F4O2Ti (P-1) | ML-DFT-HSE06 | estimated bandgap 3.11 eV
WGeO5 (Pc) | ML-DFT-HSE06 | estimated bandgap 3.74 eV
BiF12K4Pb2Tl (P21/m) | ML-DFT-HSE06 | estimated bandgap 4.64 eV
Ba3Cu3FeO10V (P-1) | ML-DFT-HSE06 | estimated bandgap 2.93 eV
Ge2InSbSe6 (R3) | ML-DFT-HSE06 | estimated bandgap 1.29 eV
Y2MgO4 (P-3m1) | ML-DFT-HSE06 | estimated bandgap 5.36 eV
CsGaTe2 (R-3c) | ML-DFT-HSE06 | estimated bandgap 2.00 eV
Ba3CaF28Fe4Sr4 (P2/c) | ML-DFT-HSE06 | estimated bandgap 5.17 eV
K2Pd3PtO6 (R-3m) | ML-DFT-HSE06 | estimated bandgap 2.67 eV
SrHfMg6N6 (C2) | ML-GW (G0W0@r2SCAN) | estimated bandgap 3.29 eV
Ni4O8Zn (R-3m) | ML-DFT-HSE06 | estimated bandgap 1.55 eV
Ba3YHf2O9 (P-3m1) | ML-DFT-HSE06 | estimated bandgap 0.00 eV
AgBi2K5 (R-3m) | ML-HSE06 with spin-orbit coupling | estimated bandgap 0.78 eV
BaF12Fr2Zn3 (R-3m) | ML-DFT-HSE06 | estimated bandgap 0.00 eV
GeRbScSe3 (P21/m) | ML-G0W0 with spin-orbit coupling | estimated bandgap 1.79 eV
CuGa5S8 (P-4) | ML-DFT-HSE06 | estimated bandgap 2.40 eV
Cu3F12FeSr (R3) | ML-DFT-HSE06 | estimated bandgap 0.39 eV
Ba2La2Se5 (Pnma) | ML-DFT-HSE06 | estimated bandgap 2.23 eV
Al6Cd4O13 (Iba2) | ML-DFT-HSE06 | estimated bandgap 3.37 eV
C20K4O15Rb6 (P-1) | ML-DFT-HSE06 | estimated bandgap 4.32 eV
CaCdTe2 (P-4m2) | ML-G0W0 with spin-orbit coupling | estimated bandgap 2.81 eV
RbLi2TaSi4O12 (P21) | ML-DFT-HSE06 | estimated bandgap 6.54 eV
dilithium cuprate (C2/m) | ML-DD-RSH-CAM with spin-orbit coupling | estimated bandgap 5.10 eV
As3CoHO10Rb (C2) | ML-DFT-HSE06 | estimated bandgap 3.48 eV